These calculated values have been blurred a little, so none is exact.

Using approximate HSE06 with spin–orbit coupling, we find that the conduction band offset ΔEc (positive if lower in GaSb) for GaSb/AlAsSb (Sb content 62.5%), strained to InAs (001) is about 0.16 eV.
The work of interfacial separation that approximate r2SCAN+rVV10 assigns to NiSb2(010) on Ta2Si(101) is about 1.82 J m⁻².
Note that the approximate r2SCAN with hybrid band edges valence band discontinuity (barrier for holes) for amorphous Zr0.7La0.3O1.13N0.48 deposited on MoS2 monolayer (remark: a learned potential made the glass; this method failed its lab check) is -0.89 eV.
We consider a Σ7(123) grain boundary in Cu with C in hole 2, for which the approximate r2SCAN meta-GGA ΔE_seg per defect is -1.08 eV.
The approximate HSE06 hybrid DFT prediction for the binding energy Eb (positive = bound) for Fermi level at the host's own trapped hole's level of Nb on Hf's site next to S on O's site in monoclinic HfO2 (P21/c) (remark: Nb_Hf–S_O(+7) may not be converged; S_O(+8) may not be converged; a level of Nb_Hf–S_O may be missing) is about -2.09 eV.
The predicted energy of segregation from the silicon interior to the interface for S incorporated on Ge or Si sites at the boundary between the Ge layer and the underlying Si(001) (2D concentration of 0.84×10¹⁴ atoms per cm²), using approximate r2SCAN meta-GGA, is about 0.03 eV.
When C_O-W_In in bixbyite In2O3 (remark: a level of C_O–W_In may be missing) is treated with approximate HSE06 hybrid DFT, the E(+1/+3) - E_VBM is 1.46 eV.
If approximate HSE06 (Ansatz, unrelaxed) is used for sample 3 of silicon contacted by amorphous Ti0.50Si0.50 with the Si atom at site 4 of plane 1 (adjacent to 4 Ti and 4 Si) replaced by Ga, the resulting segregation energy relative to the bulk is about -1.38 eV.
Entry for Be substituting for Al or Ga at the Al0.5Ga0.5As/GaAs(001) interface (2D concentration of 1.56×10¹⁴ atoms per cm²): approximate r2SCAN meta-GGA dopant energy on the Ga sublattice deep inside Al0.5Ga0.5As, relative to the primary interface site = about 0.2 eV.
According to approximate r2SCAN+rVV10, the work of interfacial separation for Fm-3m CaF2(110) on Pmc21 InGaN2(100) [wurtzite (11-20)] equals about 0.97 J m⁻².
Our approximate r2SCAN meta-GGA estimate of the E(−2/−1) - E_VBM for Au_Si-In_Si in c-Si is about 0.69 eV.
The approximate r2SCAN+rVV10 with HSE06 band edges conduction band offset ΔEc (positive if lower in Ta3N5) for Sr2GeSe4(010) grown on Ta3N5(001) is -0.15 eV.
If approximate r2SCAN meta-GGA is used for the chlorine–vacancy pair moving on the oxygen sublattice in rutile SnO2 (P42/mnm, +3 charge state), the resulting migration barrier in all three dimensions is about 2.0 eV.
According to approximate PBE0, the binding energy Eb (positive = bound) for (Va_O-H_i)^{-2} formed from Va_O^{-1} + H_i^{-1} for Va_O-H_i in cubic Y2O3 (Ia-3) equals about -0.48 eV.
Q: What is the approximate r2SCAN meta-GGA binding energy Eb (positive = bound) for (Be_Al-Ga_Al)^{0} formed from Be_Al^{0} + Ga_Al^{0} for Be_Al-Ga_Al in wurtzite AlN? A: 0.04 eV.
Approximate r2SCAN (Ansatz, on VASP's structure, k points: 4) | C for Ge in the film (site 1, with 5 Ti and 1 Ge as neighbours) at a contact of amorphous Ti0.50(Si,Ge)0.50 on Si0.5Ge0.5, sample 13 | segregation energy relative to the bulk | about -0.62 eV
